# Machine-learning estimates for known or invented materials (not calculations)

ML-r2SCAN+rVV10 run on R-3m Bi(01-15) on Pm-3m Sc3InN(100) (remark: this method failed a lab check) finished: W_sep = 1.55 J m-2
an ML model of the study of a defect (r2SCAN+rVV10, against HSE06's band edges) run on Ba2Cu2S3 (C2/m), interstitial H (remark: further charges may be stable) finished: defect formation energy at mid-gap under the most favorable growth conditions = 1.25 eV
an ML model of the study of a defect (r2SCAN+rVV10, against HSE06's band edges, with one trapped carrier's self-interaction removed) run on P2Se3 (P-1), point defect Hg_{P} (remark: further charges may be stable) finished: defect formation energy at mid-gap under the most favorable growth conditions = 0.91 eV
ML-HSE06 hybrid DFT run on Fe2Si3 (P-4c2), (112) surface plane, from the bulk band edges finished: IP = 5.03 eV